Within ML-r²SCAN, Bi2NiO6 in P4_2/mnm is found to have an average linear thermal expansion coefficient at 300 K of 6.1 ppm/K.

Within ML-r2SCAN with HSE06's shift, amorphous Ge18Se56Te26 (remark: a learned potential made the glass; this method failed a lab check) is found to have an estimated Tauc band gap of 1.20 eV.